{"compound": "amorphous W80Ni17Si3 oxide", "method": "ML-r2SCAN+rVV10", "remark": "a learned potential made the glass", "ΔEf [eV atom⁻¹]": -2.2}